{"compound": "As3CaIn5Se4", "space_group": "P1", "method": "ML-DFT-HSE06", "electronic permittivity": 7.48}
{"compound": "As6Ba2CdGe2Te8", "space_group": "P-1", "method": "ML-r2SCAN and r2SCAN+rVV10", "electronic permittivity": 10.7}